Machine-learning estimates, not calculations

{"formula": "Al2O3", "sg": "R-3c", "case": "P migration by the vacancy mechanism, corundum, on O's site, paired with a vacancy of O, charge +3", "xc": "surrogate r2SCAN", "migration barrier [eV]": 2.48}
{"formula": "monoclinic zirconium dioxide", "sg": "P2₁/c", "case": "V_O-mediated Te_O diffusion, charge state 0", "xc": "surrogate r2SCAN", "migration barrier [eV]": 2.92}
{"formula": "zinc blende ZnTe", "sg": "F4̄3m", "case": "Cᵢ diffusion, charge state +2", "xc": "ML-predicted r2SCAN", "migration barrier [eV]": 0.75}
{"formula": "Si", "sg": "Fd-3m", "case": "Zr migration by the interstitial mechanism, diamond-cubic, charge 0", "xc": "ML-r2SCAN", "migration barrier [eV]": 2.18}
{"formula": "3C-silicon carbide", "sg": "F4̄3m", "case": "Wᵢ diffusion, charge state 0", "xc": "ML-predicted r2SCAN", "migration barrier [eV]": 2.07}
{"formula": "ordered ferroelectric Hf₀.₅Zr₀.₅O₂", "sg": "Pc", "case": "Auᵢ diffusion, charge state +1", "xc": "ML-predicted r2SCAN", "migration barrier [eV]": 1.19}
{"formula": "α-quartz germania", "sg": "P3₁21", "case": "Cᵢ diffusion, charge state +2", "xc": "surrogate HSE06", "migration barrier [eV]": 1.44}
{"formula": "β-silicon nitride", "sg": "P6₃/m", "case": "Zrᵢ diffusion, charge state +4", "xc": "ML-predicted r2SCAN", "migration barrier [eV]": 0.69}
{"formula": "zinc blende cadmium telluride", "sg": "F4̄3m", "case": "Tiᵢ diffusion, charge state +1", "xc": "ML-estimated HSE06", "migration barrier [eV]": 1.08}
{"formula": "zinc blende ZnSe", "sg": "F4̄3m", "case": "Geᵢ diffusion, charge state +2", "xc": "ML-estimated HSE06", "migration barrier [eV]": 0.93}
{"formula": "zinc blende gallium phosphide", "sg": "F4̄3m", "case": "V_P-mediated C_P diffusion, charge state +2", "xc": "ML-predicted r2SCAN", "migration barrier [eV]": 2.55}
{"formula": "β-gallium(III) oxide", "sg": "C2/m", "case": "V_O-mediated Br_O diffusion, charge state +3", "xc": "ML-predicted HSE06", "migration barrier [eV]": 2.12}
{"formula": "zinc blende indium phosphide", "sg": "F4̄3m", "case": "Niᵢ diffusion, charge state 0", "xc": "ML-r2SCAN", "migration barrier [eV]": 0.75}
{"formula": "La2O3", "sg": "P-3m1", "case": "Cl migration by the vacancy mechanism, hexagonal, on O's site, paired with a vacancy of O, charge +1", "xc": "ML-r2SCAN", "migration barrier [eV]": 2.56}
{"formula": "rhombohedral LAO", "sg": "R3̄c", "case": "Gaᵢ diffusion, charge state +3", "xc": "estimated HSE06", "migration barrier [eV]": 0.88}
{"formula": "bulk 2H-tungsten disulfide", "sg": "P6₃/mmc", "case": "Asᵢ diffusion, charge state +1", "xc": "ML-estimated r2SCAN", "migration barrier [eV]": 0.99}
{"formula": "Cu", "sg": "Fm-3m", "case": "B migration by the vacancy mechanism, fcc, on Cu's site, paired with a vacancy of Cu", "xc": "ML-estimated r2SCAN", "migration barrier [eV]": 0.87}
{"formula": "fluorite-type calcium fluoride", "sg": "Fm3̄m", "case": "V_Ca-mediated Zr_Ca diffusion, charge state 0", "xc": "ML-predicted HSE06", "migration barrier [eV]": 2.81}
{"formula": "rock salt zirconium nitride", "sg": "Fm3̄m", "case": "V_N-mediated In_N diffusion", "xc": "ML-predicted r2SCAN", "migration barrier [eV]": 4.2}
{"formula": "monoclinic hafnia", "sg": "P2₁/c", "case": "V_O-mediated N_O diffusion, charge state +1", "xc": "ML-estimated r2SCAN", "migration barrier [eV]": 2.26}
{"formula": "zinc blende ZnS", "sg": "F4̄3m", "case": "Ptᵢ diffusion, charge state +2", "xc": "estimated HSE06", "migration barrier [eV]": 0.98}
{"formula": "bixbyite yttria", "sg": "Ia3̄", "case": "V_O-mediated Te_O diffusion, charge state 0", "xc": "estimated r2SCAN", "migration barrier [eV]": 3.07}
{"formula": "wurtzite zinc oxide", "sg": "P6₃mc", "case": "Niᵢ diffusion, charge state +3", "xc": "ML-estimated HSE06", "migration barrier [eV]": 0.96}
{"formula": "ordered zinc blende Si₀.₅Ge₀.₅", "sg": "F4̄3m", "case": "Zrᵢ diffusion, charge state +4", "xc": "ML-r2SCAN", "migration barrier [eV]": 1.94}
{"formula": "rhombohedral lithium tantalate", "sg": "R3c", "case": "Sbᵢ diffusion, charge state +5", "xc": "ML-estimated r2SCAN", "migration barrier [eV]": 3.49}
{"formula": "BeO", "sg": "P63mc", "case": "As migration by the interstitial mechanism, wurtzite, charge +1", "xc": "ML-r2SCAN", "migration barrier [eV]": 1.08}
{"formula": "GaN", "sg": "P63mc", "case": "Zr migration by the interstitial mechanism, wurtzite, charge +3", "xc": "ML-HSE06", "migration barrier [eV]": 1.72}